Al3Hf3TiZr in P2_12_12, orthorhombic / ML-DFT-r2SCAN / permittivity at 633 nm (ε1): 0.2